Estimated by a model fitted to DFT

[surrogate hybrid DFT (HSE06)] diamond cubic Si (Fd-3m), interstitial Cu next to interstitial Ni: binding energy E_b (Fermi level in the middle of the gap, energy cost of separating the pair) = 0.12 eV
[ML-hybrid DFT (HSE06)] alpha-alumina, Mg–F defect pair (Mg_Al–F_i): binding energy E_b ((Mg_Al–F_i)⁻² formed from Mg_Al⁻¹ + F_i⁻¹, energy cost of separating the pair) = -0.1 eV
[ML-predicted hybrid DFT (HSE06)] monoclinic hafnium oxide, P–Sn defect pair (P_O–Sn_Hf): binding energy E_b ((P_O–Sn_Hf)⁺⁵ formed from P_O⁺⁵ + Sn_Hf⁰, energy cost of separating the pair) = 0.64 eV
[ML-hybrid DFT (HSE06)] germanium, N–Zn defect pair (N_Ge–Zn_Ge): binding energy E_b ((N_Ge–Zn_Ge)⁻¹ formed from N_Ge⁺¹ + Zn_Ge⁻², energy cost of separating the pair) = 1.41 eV
[surrogate hybrid DFT (HSE06)] gallium nitride, As–Fe defect pair (As_Ga–Fe_Ga): binding energy E_b ((As_Ga–Fe_Ga)⁰ formed from As_Ga⁰ + Fe_Ga⁰, energy cost of separating the pair) = 0.44 eV
[ML-hybrid DFT (HSE06)] zinc-blende SiGe (F-43m), interstitial C next to interstitial O, an ordered alloy: binding energy E_b ((C_i–O_i)⁻¹ formed from C_i⁻¹ + O_i⁰, energy cost of separating the pair) = 0.91 eV
[ML-hybrid DFT (HSE06)] bixbyite indium oxide (Ia-3), indium divacancy (v_In–v_In): binding energy E_b ((v_In–v_In)⁻¹ formed from v_In⁻¹ + v_In⁰, energy cost of separating the pair) = 1.48 eV
[ML-predicted hybrid DFT (HSE06)] monoclinic ordered Hf0.5Zr0.5O2 (Pc), Ca–Mg defect pair (Ca_Hf–Mg_Hf), ordered arrangement of the alloy atoms: binding energy E_b (Fermi level in the middle of the gap, energy cost of separating the pair) = -0.54 eV
[estimated hybrid DFT (HSE06)] cadmium telluride, Al–La defect pair (Al_Cd–La_Cd): binding energy E_b (neutral pair from neutral constituents, energy cost of separating the pair) = -0.17 eV
[estimated hybrid DFT (HSE06)] InGaZnO4 (P2/m), Hf on In's site next to Zr on Ga's site, an ordered alloy: binding energy E_b (Fermi level at the valence band maximum, energy cost of separating the pair) = -0.07 eV
[surrogate hybrid DFT (HSE06)] tetragonal strontium titanate (I4/mcm), B–Li defect pair (B_Ti–Li_Sr): binding energy E_b ((B_Ti–Li_Sr)⁺¹ formed from B_Ti⁺¹ + Li_Sr⁰, energy cost of separating the pair) = 0.5 eV
[estimated hybrid DFT (HSE06)] tetragonal zirconium silicate (I4_1/amd), P–W defect pair (P_Si–W_Zr): binding energy E_b ((P_Si–W_Zr)⁺³ formed from P_Si⁺¹ + W_Zr⁺², energy cost of separating the pair) = -0.53 eV
[estimated hybrid DFT (HSE06)] gallium phosphide, Be–Br defect pair (Be_Ga–Br_P): binding energy E_b ((Be_Ga–Br_P)⁰ formed from Be_Ga⁻¹ + Br_P⁺¹, energy cost of separating the pair) = 0.78 eV
[ML-hybrid DFT (HSE06)] indium phosphide, Ti–vacancy defect pair (Ti_In–v_In): binding energy E_b (neutral pair from neutral constituents, energy cost of separating the pair) = 0.96 eV
[ML-hybrid DFT (HSE06)] rutile SnO2 (P42/mnm), interstitial Cl next to interstitial N: binding energy E_b ((Cl_i–N_i)⁺¹ formed from Cl_i⁺¹ + N_i⁰, energy cost of separating the pair) = 0.68 eV
[surrogate hybrid DFT (HSE06)] monoclinic gallium oxide, Fe–Si defect pair (Fe_Ga–Si_Ga): binding energy E_b ((Fe_Ga–Si_Ga)⁺² formed from Fe_Ga⁺¹ + Si_Ga⁺¹, energy cost of separating the pair) = -0.23 eV
[estimated hybrid DFT (HSE06)] aluminum arsenide, Ga–vacancy defect pair (Ga_Al–v_As): binding energy E_b ((Ga_Al–v_As)⁰ formed from Ga_Al⁰ + v_As⁰, energy cost of separating the pair) = 0.55 eV
[ML-predicted hybrid DFT (HSE06)] hexagonal lanthanum oxide, F–Ta defect pair (F_O–Ta_La): binding energy E_b ((F_O–Ta_La)⁺¹ formed from F_O⁺¹ + Ta_La⁰, energy cost of separating the pair) = 0.15 eV
[ML-estimated hybrid DFT (HSE06)] cubic Y2O3 (Ia-3), interstitial N next to interstitial vanadium (V, which isn't a vacancy): binding energy E_b (neutral pair from neutral constituents, energy cost of separating the pair) = 3.61 eV
[ML-hybrid DFT (HSE06)] monoclinic zirconia (P2_1/c), P–Y defect pair (P_Zr–Y_Zr): binding energy E_b (Fermi level in the middle of the gap, energy cost of separating the pair) = 0.57 eV
[ML-estimated hybrid DFT (HSE06)] tetragonal hafnium silicate (I4_1/amd), Ba–Co defect pair (Ba_Si–Co_i): binding energy E_b ((Ba_Si–Co_i)⁻³ formed from Ba_Si⁻² + Co_i⁻¹, energy cost of separating the pair) = -0.2 eV
[ML-estimated hybrid DFT (HSE06)] zinc selenide, S–Co defect pair (S_Se–Co_i): binding energy E_b ((S_Se–Co_i)⁰ formed from S_Se⁰ + Co_i⁰, energy cost of separating the pair) = 0.13 eV
[ML-predicted hybrid DFT (HSE06)] fluorite calcium fluoride, N–Na defect pair (N_F–Na_i): binding energy E_b ((N_F–Na_i)⁺³ formed from N_F⁺² + Na_i⁺¹, energy cost of separating the pair) = -0.73 eV
[ML-predicted hybrid DFT (HSE06)] 4H-silicon carbide, La–Li defect pair (La_C–Li_i): binding energy E_b (Fermi level at the valence band maximum, energy cost of separating the pair) = -0.27 eV